Learned estimates of DFT results for possibly hypothetical materials (not first-principles results).

Compound & Method & Remark & E_form [eV/atom] \\
\hline
amorphous tungsten hafnium oxide (Hf/(W+Hf) = 0.38) & ML-r2SCAN+rVV10 & a learned potential made the glass & -2.7 \\
amorphous Ge42Sb32Se26 & ML-r2SCAN+rVV10 & a learned potential made the glass & 0.0 \\
amorphous tantalum titanium silicon oxide (Ti/(Ta+Ti+Si) = 0.19, Si/(Ta+Ti+Si) = 0.06) & ML-r2SCAN+rVV10 & a learned potential made the glass & -3.1 \\
amorphous Hf-Ti-O (cation ratio Hf:Ti = 79:21) & ML-r2SCAN+rVV10 & a learned potential made the glass & -3.7 \\
amorphous Mg34Al32Zr25Sc9 oxide & ML-r2SCAN+rVV10 & a learned potential made the glass & -3.3 \\
amorphous Sb45Zn19S36 & ML-r2SCAN+rVV10 & a learned potential made the glass & -0.3 \\
amorphous tin indium hafnium oxide (In/(Sn+In+Hf) = 0.46, Hf/(Sn+In+Hf) = 0.08) & ML-r2SCAN+rVV10 & a learned potential made the glass & -1.9 \\
amorphous Se48Ta29In23 oxide & ML-r2SCAN+rVV10 & a learned potential made the glass & -1.9 \\
amorphous aluminum bismuth zirconium oxide (Bi/(Al+Bi+Zr) = 0.45, Zr/(Al+Bi+Zr) = 0.09) & ML-r2SCAN+rVV10 & a learned potential made the glass & -2.4 \\
amorphous Hf59Al29Si12 oxynitride with 24% N & ML-r2SCAN+rVV10 & a learned potential made the glass & -3.0 \\
amorphous Hf61Si20Al19 oxide & ML-r2SCAN+rVV10 & a learned potential made the glass & -3.5 \\
Mn-Al-Si glass (14 at.% Al and 14 at.% Si, balance Mn) & ML-DFT (r2SCAN) & a learned potential made the glass & 0.0 \\
amorphous La-N-B (19 at.% N and 13 at.% B, balance La, mass density 2.359 g cm⁻³) & ML-r2SCAN+rVV10 & a learned potential made the glass & -0.4 \\
amorphous hafnium zinc oxide (Hf0.79Zn0.21O1.79) & ML-r2SCAN+rVV10 & a learned potential made the glass & -3.4 \\
amorphous Hf38Al26Sc20Y16 oxide & ML-r2SCAN+rVV10 & a learned potential made the glass & -3.7 \\
Pd7W3 glass & ML-DFT (r2SCAN) & a learned potential made the glass & 0.2 \\